Estimates for ideal, clean interfaces

a Ca(001)/Ti-terminated Ti2AlC(0001) stack was studied in surrogate r²SCAN+rVV10 (remark: this method has passed no lab check, and failed one on pairs that react), where its work of separation equals 2.06 J/m².